Surrogate-model predictions

At the ML-predicted r²SCAN+rVV10 level, cubic PtIn2(111) covered by cubic Pd13Te3(111) shows a work of separation per unit area of 2.9 J m⁻².

According to ML-predicted r²SCAN+rVV10, cubic MgAg(110) covered by tetragonal V3S(110) has a work of separation per unit area of 2 J m⁻².

According to ML-predicted r²SCAN+rVV10, hexagonal YCo5(10-10) covered by orthorhombic FeAl6(001) has a work of separation per unit area of 4.4 J m⁻².

At the ML-predicted r²SCAN+rVV10 level, hexagonal TaGe2(0001) covered by hexagonal La(0001) shows a work of separation per unit area of 2.8 J m⁻².

At the ML-predicted r²SCAN+rVV10 level, orthorhombic ZrGe(001) covered by TiSi2(010) (Cmcm) shows a work of separation per unit area of 2.7 J m⁻².

At the ML-predicted r²SCAN+rVV10 level, rhombohedral B6O(01-12) covered by rhombohedral BaSnF6(10-10) shows a work of separation per unit area of 2 J m⁻².

According to ML-predicted r²SCAN+rVV10, tetragonal BaTiO3(100) covered by cubic Rh(110) (remark: this method failed a lab check: work of separation) has a work of separation per unit area of 2.2 J m⁻².

At the ML-predicted r²SCAN+rVV10 level, orthorhombic GdGaO3(100) covered by cubic ZnS(110) shows a work of separation per unit area of 1.4 J m⁻².

At the ML-predicted r²SCAN+rVV10 level, cubic Ge(111) covered by orthorhombic K2PtS2(011) shows a work of separation per unit area of 0.6 J m⁻².

At the ML-predicted r²SCAN+rVV10 level, rhombohedral Sr2NBr(10-14) covered by cubic Ag(110) (remark: this method failed a lab check: work of separation) shows a work of separation per unit area of 1.1 J m⁻².

At the ML-predicted r²SCAN+rVV10 level, cubic ZnAl2O4(110) covered by cubic HoRh(110) (remark: this method failed a lab check: work of separation) shows a work of separation per unit area of 2.3 J m⁻².

At the ML-predicted r²SCAN+rVV10 level, an In(101) coating on N-ended Ti3AlN(001) (remark: this method has passed no lab check, and failed one on pairs that react) shows an interface separation energy of 1.8 J m⁻².

According to ML-predicted r²SCAN+rVV10, tetragonal Ba2Nb5O9(001) covered by cubic YP(100) has a work of separation per unit area of 1.7 J m⁻².

According to ML-predicted r²SCAN+rVV10, cubic SrTiO3(110) covered by cubic Li2Te(111) has a work of separation per unit area of 0.7 J m⁻².

According to ML-predicted r²SCAN+rVV10, tetragonal LiOH(001) covered by trigonal CaMg2N2(0001) has a work of separation per unit area of 0.6 J m⁻².

At the ML-predicted r²SCAN+rVV10 level, R-3m Ti8C5(01-12) on Fm-3m HoS(100) shows a work of separation per unit area of 1.7 J m⁻².